Values estimated by a neural network for possibly hypothetical materials (not first-principles results).

Mo₅₂Ni₄₈ metallic glass by ML-r2SCAN (remark: a learned potential made the glass) => density 9.81 g/cm³
In(101) on LaGaO3(100) (orthorhombic perovskite structure) by ML-r²SCAN+rVV10 with HSE06 band edges => electron barrier 1.69 eV
R-3m MgAl2Se4(0001) on Fm-3m Rb2S(110) by ML-r²SCAN+rVV10 (remark: this method failed a lab check) => work of separation 0.18 J/m²
glassy Hf0.65Zn0.21Al0.11Si0.03O1.464N0.181 by ML-r²SCAN with HSE06's shift (remark: a learned potential made the glass; this method failed a lab check) => predicted Tauc gap 4.31 eV
(100) CuNiCoFeO₄ surface (P2₁/m, monoclinic), from the bulk band edges by ML-r²SCAN+U => ionization energy 4.86 eV
Pd(001) on Al-ended LiAlO2(101) (γ-LiAlO2 structure) by ML-r²SCAN+rVV10 (remark: this method failed a lab check) => work of separation 1.48 J/m²
MgAlSb₂ (I4̄2d, tetragonal) by ML-r²SCAN+rVV10 => mean linear thermal expansion at 300 K 5.2 ppm/K
IrPd21Si8Te6 (Cm), (001) surface by ML-BEEF-vdW, on RPBE's structures => adsorption energy of H by BEEF-vdW 0.01 eV
Sn(100)/ZrO₂(001) (baddeleyite structure) interface by ML-r²SCAN+rVV10 with HSE06 band edges => electron barrier 1.15 eV
amorphous Lu51Ba20Ge16Sb13 oxynitride with 48% N by ML-r2SCAN (remark: a learned potential made the glass) => static dielectric constant 16.7
(221) ScIn₃ surface (Pm3̄m, cubic) by ML-r²SCAN+rVV10 => work function 4.04 eV
Nb3Mo2C (P4/nmm), (203) surface by ML-r2SCAN => surface energy 2.93 J/m2
Au₂GaBS₄ (I4̄, tetragonal) by ML-r2SCAN (remark: without LO-TO splitting) => top optical phonon 578 cm-1
Ga₀.₅Al₀.₅N/Zn₀.₈₇₅Cd₀.₁₂₅O heterojunction, strained to GaN (0001) by ML-HSE06+SOC (remark: this method failed a lab check) => hole barrier from the first layer into the second -0.48 eV
TiAlN₂(001) [P4/mmm] [rock salt (100)]/ScPdSb(110) [F4̄3m] contact by ML-r²SCAN+rVV10 with HSE06 band edges (remark: this method failed a lab check) => electron barrier 0.54 eV
MoGaC (I4̄3m, cubic), V_Mo× center, Mo-rich limit by ML-r2SCAN => defect formation energy 2.11 eV